ML-r2SCAN+rVV10 predicts that C14H10F4Fe2N8 in Pca2_1 has a spacing of the two lowest conduction bands in the spin channel of the CBM of 0.00 eV.
ML-r2SCAN+U predicts that Rb2YNpTe6 in Fm-3m has a spacing of the two lowest conduction bands in the spin channel of the CBM of 0.00 eV.
ML-r2SCAN+U gives rubidium hexafluoronickelate(IV) (Rb2NiF6) in Fm-3m a spacing of the two lowest conduction bands in the spin channel of the CBM of 0.04 eV.
ML-r2SCAN+rVV10 gives NaLi3Eu4Ta4S16 in P2_1/m a spacing of the two lowest conduction bands in the spin channel of the CBM of 0.02 eV.
ML-r2SCAN+U gives Na2MnF6 in P4_2/mnm a spacing of the two lowest conduction bands in the spin channel of the CBM of 0.00 eV.
ML-r2SCAN gives K5Eu4Si4O16F in I-4 a spacing of the two lowest conduction bands in the spin channel of the CBM of 0.01 eV.
ML-r2SCAN+U gives Tl3MoBr7 in Cm a spacing of the two lowest conduction bands in the spin channel of the CBM of 1.28 eV.
ML-r2SCAN predicts that Gd2Si2O7 in P41212 has a spacing of the two lowest conduction bands in the spin channel of the CBM of 0.00 eV.
ML-r2SCAN+U gives Ba4Sn3VO12 in I4/mmm a spacing of the two lowest conduction bands in the spin channel of the CBM of 0.02 eV.
ML-r2SCAN+U+rVV10 predicts that Rb3CoF5 in I4/mcm has a spacing of the two lowest conduction bands in the spin channel of the CBM of 0.01 eV.
ML-r2SCAN+U gives K3Fe2Cl2F5 in I4/mmm a spacing of the two lowest conduction bands in the spin channel of the CBM of 0.03 eV.
ML-r2SCAN+rVV10 gives GdScH2Cl4 in P-6m2 a spacing of the two lowest conduction bands in the spin channel of the CBM of 0.01 eV.
ML-r2SCAN+U predicts that V2Co7Ni3Sb7O36 in P4/mbm has a spacing of the two lowest conduction bands in the spin channel of the CBM of 0.01 eV.
ML-r2SCAN+U gives Sr2MnReO6 in I4mm a spacing of the two lowest conduction bands in the spin channel of the CBM of 0.06 eV.
ML-r2SCAN+U gives CaMn4O8 in C2/m a spacing of the two lowest conduction bands in the spin channel of the CBM of 0.29 eV.
ML-r2SCAN+U predicts that Ac2Mg3VZnO10 in I4_1/a has a spacing of the two lowest conduction bands in the spin channel of the CBM of 0.29 eV.
ML-r2SCAN gives GdPO2(SeO3)2 in P2_1/m a spacing of the two lowest conduction bands in the spin channel of the CBM of 0.03 eV.
ML-r2SCAN+U gives LaAlCr2O8 in I-4m2 a spacing of the two lowest conduction bands in the spin channel of the CBM of 0.10 eV.
ML-r2SCAN+U predicts that double perovskite Sr2YMoO6 has a spacing of the two lowest conduction bands in the spin channel of the CBM of 0.02 eV.
ML-r2SCAN+U gives SrCu10P18O50 in P4mm a spacing of the two lowest conduction bands in the spin channel of the CBM of 0.03 eV.
ML-r2SCAN+U gives warwickite-type MgFeO(BO3) a spacing of the two lowest conduction bands in the spin channel of the CBM of 0.00 eV.
ML-r2SCAN+rVV10 predicts that C16H24Cl4CuP2 in C2 has a spacing of the two lowest conduction bands in the spin channel of the CBM of 2.02 eV.
ML-r2SCAN predicts that K2RuTe3O12 in R-3m has a spacing of the two lowest conduction bands in the spin channel of the CBM of 0.04 eV.
ML-r2SCAN+U gives AgLi2CrF6 in R3 a spacing of the two lowest conduction bands in the spin channel of the CBM of 0.25 eV.
ML-r2SCAN+U gives nickel hexafluorosilicate (NiSiF6) in R-3 a spacing of the two lowest conduction bands in the spin channel of the CBM of 0.05 eV.
ML-r2SCAN+U gives BaCoW2O8 in C2/m a spacing of the two lowest conduction bands in the spin channel of the CBM of 0.13 eV.
ML-r2SCAN+rVV10 predicts that K5CeSc2TaSe10 in R-3 has a spacing of the two lowest conduction bands in the spin channel of the CBM of 0.00 eV.
ML-r2SCAN+U predicts that Mg14Mn10CrHO26 in C2/c has a spacing of the two lowest conduction bands in the spin channel of the CBM of 0.15 eV.
ML-r2SCAN+U+rVV10 predicts that Pb2MnBr6 in P-31m has a spacing of the two lowest conduction bands in the spin channel of the CBM of 0.26 eV.
ML-r2SCAN+U gives Ba2CoHf2Se7 in P-42_1m a spacing of the two lowest conduction bands in the spin channel of the CBM of 0.08 eV.
ML-r2SCAN+U predicts that Ni2Ga2O5 in C2 has a spacing of the two lowest conduction bands in the spin channel of the CBM of 1.14 eV.
ML-r2SCAN+U predicts that Mn2TmMoO6 in C2/m has a spacing of the two lowest conduction bands in the spin channel of the CBM of 0.58 eV.